Approximate values from a learned model for known or invented materials (not simulated directly).

Within ML-r²SCAN+rVV10 on a learned potential's paths, Mn migration by the interstitial mechanism in Zr2MnTl2Se3S3 (P3m1) (charge: 1, path: the easiest) is found to have an activation barrier for hopping of 1.07 eV.
O diffusion via vacancies in Nd1 O6 Sn2 Sr1 (No. 1) (ion charge: -2, path: the easiest) was studied in ML-r²SCAN+U on a learned potential's paths, where its activation barrier for hopping equals 0.82 eV.
Interstitial Po (Po<sub>i</sub>) diffusion in Be27 Po1 S26 (No. 160) (ion charge: 1, path: the easiest) was studied in ML-r²SCAN+rVV10 on a learned potential's paths, where its activation barrier for hopping equals 0.68 eV.
O diffusion via vacancies in Ga1 O4 Ta1 (No. 60) (ion charge: -2, path: the easiest) was studied in ML-r²SCAN on a learned potential's paths, where its activation barrier for hopping equals 1.35 eV.
C migration by the vacancy mechanism in GdCr2Ge2C (P4/mmm) (path: the easiest) was studied in ML-r²SCAN on a learned potential's paths, where its activation barrier for hopping equals 2.34 eV.
Within ML-r²SCAN on a learned potential's paths, O migration by the vacancy mechanism in Sr2InTeO6 (P21/c) (path: the easiest) is found to have an activation barrier for hopping of 1.02 eV.
Within ML-r²SCAN on a learned potential's paths, Ir diffusion via vacancies in C1 Ir2 La6 (No. 14) (path: the easiest) is found to have an activation barrier for hopping of 1.39 eV.
Within ML-r²SCAN+U on a learned potential's paths, vanadium diffusion via vacancies in H2 Mg3 O9 V2 (No. 164) (ion charge: 2, path: the easiest) is found to have an activation barrier for hopping of 2.28 eV.
Pb diffusion via vacancies in Hf3 O12 Pb4 Ti1 (No. 107) (ion charge: 2, path: the easiest) was studied in ML-HSE06 on a learned potential's paths, where its activation barrier for hopping equals 3.06 eV.
O diffusion via vacancies in Rh2O3(II)-type Cr<sub>2</sub>O<sub>3</sub> (ion charge: -2, path: the easiest) was studied in ML-HSE06 on a learned potential's paths, where its activation barrier for hopping equals 1.27 eV.
Within ML-r²SCAN on a learned potential's paths, Sc diffusion via vacancies in Cu1 In1 Sc3 (No. 63) (path: the easiest) is found to have an activation barrier for hopping of 0.64 eV.
Within ML-r²SCAN on a learned potential's paths, interstitial In (In<sub>i</sub>) diffusion in In1 N1 (No. 225) (ion charge: 3, path: the easiest) is found to have an activation barrier for hopping of 0.51 eV.
Interstitial Rh (Rh<sub>i</sub>) diffusion in Rh1 Sr1 (No. 221) (path: the easiest) was studied in ML-r²SCAN on a learned potential's paths, where its activation barrier for hopping equals 0.53 eV.
Within ML-HSE06 on a learned potential's paths, Ba diffusion via vacancies in Ba2 F2 Mn2 O1 S2 (No. 139) (ion charge: 2, path: the easiest) is found to have an activation barrier for hopping of 1.66 eV.
Within ML-r²SCAN on a learned potential's paths, O diffusion via vacancies in O8 Ru3 Zn2 (No. 212) (ion charge: -2, path: the easiest) is found to have an activation barrier for hopping of 1.18 eV.
N diffusion via vacancies in N1 Sb1 Sc1 (No. 51) (path: the easiest) was studied in ML-r²SCAN on a learned potential's paths, where its activation barrier for hopping equals 1.14 eV.
Within ML-r²SCAN on a learned potential's paths, Sr diffusion via vacancies in O12 Sr4 Ti1 Zr3 (No. 107) (ion charge: 2, path: the easiest) is found to have an activation barrier for hopping of 3.01 eV.
Within ML-HSE06 on a learned potential's paths, interstitial Se (Se<sub>i</sub>) diffusion in Cd1 Mg1 Se2 (No. 160) (path: the easiest) is found to have an activation barrier for hopping of 0.39 eV.
S diffusion via vacancies in Gd1 Lu3 S6 (No. 11) (ion charge: -2, path: the easiest) was studied in ML-r²SCAN+rVV10 on a learned potential's paths, where its activation barrier for hopping equals 1.10 eV.
Within ML-r²SCAN on a learned potential's paths, C diffusion via vacancies in C4 Ta1 Zr5 (No. 12) (path: the easiest) is found to have an activation barrier for hopping of 3.30 eV.
Interstitial In (In<sub>i</sub>) diffusion in In1 Li4 S8 Sc3 (No. 166) (ion charge: 1, path: the easiest) was studied in ML-r²SCAN on a learned potential's paths, where its activation barrier for hopping equals 0.78 eV.
Within ML-r²SCAN on a learned potential's paths, Ag migration by the vacancy mechanism in Mg3BeAg2SnS8 (Cmm2) (charge: 1, path: the easiest) is found to have an activation barrier for hopping of 0.75 eV.
Within ML-HSE06 on a learned potential's paths, Ba diffusion via vacancies in Ba2 Nb2 O7 (No. 36) (ion charge: 2, path: the easiest) is found to have an activation barrier for hopping of 1.71 eV.
Within ML-HSE06 on a learned potential's paths, P diffusion via vacancies in Nd9 Ni6 P8 Te3 (No. 164) (path: the easiest) is found to have an activation barrier for hopping of 2.22 eV.